Surrogate-model predictions

Compound & Method & Interfacial work of separation [J/m²] \\
\hline
NaCl-type ThGe(100) covered by cubic VH2(110) & ML-estimated r²SCAN+rVV10 & 2.48 \\
Im-3m Mo(100) on Pnma Cr3C2(100) & ML-estimated r²SCAN+rVV10 & 4.94 \\